Wherever a method is named below, the value is a machine-learned estimate of what it would give, not a calculation or measurement. Some random noise has been added.

In estimated r2SCAN, the interfacial work of separation associated with Pd(001) in contact with rutile-type RuO2(101) across an interface containing 13.0 Mg atoms per square nanometre (remark: not checked against measurements) is about 1.9 J/m².
Estimated r2SCAN predicts the relaxed separation energy per unit area for lithium niobate-type LiTaO3(11-20) coated with Ni(111), with an amount of H equivalent to 1/2 ML at the boundary (remark: not checked against measurements) to be 0.5 J/m².
With exchange and correlation described by estimated r2SCAN+rVV10, the interfacial work of separation for the interface between Cr(110) and Ti-ended Ti5Si3(0001) (Mn5Si3 structure) containing N impurities at 2.1e14 cm⁻² (remark: this method has passed no lab check, and failed one on pairs that react) is 2.9 J/m2.
For Bi(0001) bonded to anti-rutile-type Ti2N(101) with a sheet density of 9.7e14 B atoms per cm² in between (remark: not checked against measurements), we find the estimated r2SCAN impurity-modified work of separation to be 0.8 J/m2.
Question: For a film of RuAl(110) on Y-ended YB2(11-21) (aluminium diboride structure) with 0.21 ML of N at the interface (remark: not checked against measurements), what is the relaxed work of separation (impurity left on the energetically preferred surface) in estimated r2SCAN? Answer: 1.5 J/m2.
Estimated r2SCAN relaxed work of adhesion for Na(110) on B-ended rhombohedral MoB2-type MoB2(0001) with Si at a coverage of 0.50 ML trapped beneath the film (remark: not checked against measurements): 1.5 J/m².
For the interfacial work of separation (both surfaces relaxed, impurity retained by the one that binds it more strongly) of the Pb(001)/β-YF3-type YF3(001) interface with 13.0 atoms/nm² of O (remark: not checked against measurements), estimated r2SCAN yields 0.48 J/m².
Within the estimated r2SCAN approximation, the relaxed work of separation for the Os(0001)/NiGe(111) (MnP structure) junction incorporating 1.1e15 Al atoms per square centimetre (remark: not checked against measurements) takes the value 2.1 J/m².
As for W(110) deposited over N at 5.5 atoms per nm² on Pd2Si(0001) (Fe2P structure) (remark: not checked against measurements), the relaxed film-substrate work of separation with estimated r2SCAN comes out at about 1.9 J/m².
System: the Cu(001)-on-B-ended aluminium diboride-type TiB2(0001) interface carrying Zr at a dose of 1.1e15 cm^-2 (remark: this method has passed no lab check, and failed one on pairs that react); functional: estimated r2SCAN+rVV10; work of separation: 4.50 J/m².
The estimated r2SCAN relaxed work of separation (cost per unit area of detaching the film, with the impurity on the more favourable face) for the TiN(001)/Al-ended 211 MAX-type Ti2AlC(0001) stack with H at 1/2 monolayer coverage between the layers (remark: not checked against measurements) is 0.6 J/m².
What does estimated r2SCAN+rVV10 give for the relaxed adhesion energy (work per area to split the interface, minimized over which surface keeps the impurity) of the Al(111)/calcium hexaboride-type LaB6(111) interface after the addition of a sheet density of 1.1e15 F atoms per cm² (remark: this method has passed no lab check, and failed one on pairs that react)? 0.8 J/m2.
